Values estimated by a neural network for materials that may not exist (not calculations).

compound, symmetry, theory, result
Cu2MgZn, #225, "ML-r²SCAN, quasi-harmonic to first order", mean linear thermal expansion coefficient at 300 K from r2SCAN 21.1 10⁻⁶/K
In2O5Ta, #33, "ML-r²SCAN, quasi-harmonic to first order", mean linear thermal expansion coefficient at 300 K from r2SCAN 6.0 10⁻⁶/K
N3Sr5, #193, ML-r2SCAN, average linear thermal expansivity at T = 300 K 15.0 10⁻⁶/K
MnNi2Rh4Sn, #119, ML-r2SCAN, average linear thermal expansivity at T = 300 K 10.8 10⁻⁶/K
NS7Sc7, #216, ML-r2SCAN, average linear thermal expansivity at T = 300 K 11.1 10⁻⁶/K
Nd3PTe3, R3c, "ML-r²SCAN, quasi-harmonic to first order", mean linear thermal expansion coefficient at 300 K from r2SCAN 14.6 10⁻⁶/K
Ca4HgO10Ta2, #8, "ML-r²SCAN, quasi-harmonic to first order", mean linear thermal expansion coefficient at 300 K from r2SCAN 7.5 10⁻⁶/K
Ba4Re6O19, I23, "ML-r²SCAN, quasi-harmonic to first order", mean linear thermal expansion coefficient at 300 K from r2SCAN 5.1 10⁻⁶/K
KBaInTe2, R3m, "ML-r²SCAN+rVV10, quasi-harmonic to first order", mean linear thermal expansion coefficient at 300 K from r2SCAN 19.1 10⁻⁶/K
CoNiSb2, #129, "ML-r²SCAN, quasi-harmonic to first order", mean linear thermal expansion coefficient at 300 K from r2SCAN 14.2 10⁻⁶/K
S4Sm2Sr, #62, ML-r2SCAN, average linear thermal expansivity at T = 300 K 12.5 10⁻⁶/K
W6Ru6C, Fd-3m, ML-r2SCAN, average linear thermal expansivity at T = 300 K 6.1 10⁻⁶/K
Pd2Sc2Se3, #166, ML-r²SCAN+rVV10, average linear thermal expansivity at T = 300 K 15.4 10⁻⁶/K
CuGeTa4, #97, ML-r2SCAN, average linear thermal expansivity at T = 300 K 6.7 10⁻⁶/K
Ag2Be17S18, #2, ML-r2SCAN, average linear thermal expansivity at T = 300 K 8.9 10⁻⁶/K
FeP4Si6, #1, ML-r²SCAN+rVV10, average linear thermal expansivity at T = 300 K 5.0 10⁻⁶/K